ML estimates for possibly hypothetical materials (not calculations)

| Formula | Space group | Method | Remark | Result |
|---|---|---|---|---|
| tetragonal Hf5SiBi2 | I4/mcm, tetragonal | ML-PBEsol | - | estimated energy gap 0.0 eV |
| amorphous La0.8Ta0.2O1.7/Si heterojunction | - | ML-r2SCAN with hybrid band edges | a learned potential made the glass; this method failed a lab check | conduction band offset ΔE_c (positive if lower in the semiconductor) 1.9 eV |